Estimates for ideal, clean interfaces

* Nb5N6(10-10) on top of BaI2(100): ML-predicted r2SCAN+rVV10 (remark: this method failed a lab check: work of separation) W_sep 0.92 J/m^2
* Hf-terminated orthorhombic perovskite-structured SrHfO3(010)/Ta(110) interface: ML-predicted r2SCAN+rVV10 (remark: this method failed a lab check: a work of adhesion's change between two substrates) W_sep 2.02 J/m^2
* Pnma SrNbO3(101) on Pm-3m ThTe(100): ML-predicted r2SCAN+rVV10 W_sep 3.25 J/m^2
* ZrSi(111) on top of Ru5Si3(100): ML-predicted r2SCAN+rVV10 W_sep 4.27 J/m^2
* TiW(100) [bcc (100)] on top of MgAg(110): ML-predicted r2SCAN+rVV10 W_sep 2.43 J/m^2
* orthorhombic perovskite-structured CaTiO3(100)/Pt(001) interface: ML-predicted r2SCAN+rVV10 (remark: this method failed a lab check: a work of adhesion's change between two substrates) W_sep 1.11 J/m^2
* R-3m B13C2(01-12) on P63/mmc NiAs(10-11): ML-predicted r2SCAN+rVV10 W_sep 2.9 J/m^2
* WSi2(001) on top of SrS2(001): ML-predicted r2SCAN+rVV10 (remark: this method failed a lab check: work of separation) W_sep 2.39 J/m^2